These calculated values have been blurred a little, so none is exact

1. alpha-quartz SiO2, nearest-neighbor pair of an extra, interstitial copper atom and tin substituting for silicon: approximate HSE06 complex binding energy for total charge +2 0.59 eV
2. rutile SnO2 (P42/mnm), complex of F replacing an O atom and a missing Sn atom: approximate HSE06 (remark: the host may rearrange around F_O–v_Sn(0); F_O–v_Sn can rearrange into a lower defect; v_Sn(0) can rearrange into a lower defect; the host may rearrange around v_Sn(0); v_Sn can rearrange into a lower defect) binding energy of the neutral pair 2.51 eV
3. anatase TiO2, complex of Y on the Ti site and a missing O atom: approximate HSE06 (remark: Y_Ti–v_O(+1) is lower with its parts further apart) defect-pair binding energy for Y_Ti(-1) + v_O(+2) → Y_Ti–v_O(+1) -0.15 eV
4. wurtzite AlN, Zr in place of one Al atom next to a N vacancy: approximate HSE06 binding energy for Zr_Al(+1) + v_N(+2) → Zr_Al–v_N(+3) -0.33 eV
5. bulk 2H-WSe2, Ta occupying one W site adjacent to the P-on-Se substitution: approximate HSE06 charge-neutral pair binding energy 0.19 eV
6. 4H-SiC, Mg on Si's site next to interstitial H: approximate HSE06 binding energy of the complex formed via Mg_Si(0) + H_i(+1) → Mg_Si–H_i(+1) 1.47 eV
7. monoclinic HfO2, Ti replacing a Hf atom beside Lu on the Hf site: approximate HSE06 complex binding energy for total charge +1 0.15 eV
8. wurtzite BeO, B in place of one Be atom next to a F_O substitution: approximate HSE06 (remark: B_Be–F_O can rearrange into a lower defect) energy lowering upon pairing, B_Be(-1) + F_O(0) → B_Be–F_O(-1) 2.3 eV